Estimates, from a fitted model

For each compound: ML-estimated thermal expansion coefficient [10⁻⁶/K]; ML-estimated Debye temperature Θ_D [K]; ML-estimated hardness H [GPa]
LaSi2Pt2N 10.0 320 8.4
Ga5SiH11C3 22.4 300 2.37
LaFe9Si4 (space group I4/mcm) 11.9 460 10.0
Li0.98Fe0.1Co0.9O2 12.6 590 6.7
Na0.94Ti0.54Ni0.46O2 12.5 550 4.90
YTi7O12 10.4 640 12.2
NdSb3 15.0 200 2.15
Ti2AlC0.71N0.29 8.2 700 5.6